Calculated results with some random noise added

When Si diffusing interstitially in rhombohedral YOF (q = +4) is calculated with approximate r²SCAN (remark: In r2SCAN a form with the displaced host atom further from the guest, or the host further rearranged, lies up to 0.3 eV below the lowest compact form; In r2SCAN the search met a form with two or more host atoms on other elements' sites, 2.6 eV under the path's top; The r2SCAN search in 96 sites also met a path whose top is at only about 1.6 eV; The lowest form's or the saddle's largest moves, in the smaller cell and then in HSE06, add up to over 0.8 Å, so HSE06's value is less sure), the Em in the (0 0 1) plane is 2.29 eV.
When La migration by the vacancy mechanism in Sc2O3 in Ia-3 (bixbyite, on Sc's site, paired with a vacancy of Sc, charge -3) is calculated with approximate r²SCAN, the barrier to long-range migration in three dimensions is 2.3 eV.
When As diffusing interstitially in ordered ferroelectric Hf₀.₅Zr₀.₅O₂ (q = -1) is calculated with approximate r²SCAN, the E_mig along [0 0 1] is 0.02 eV.
We ran approximate r²SCAN on H diffusing interstitially in tetragonal ZrO₂ (q = +1) and found that its barrier to long-range migration in three dimensions is 0.79 eV.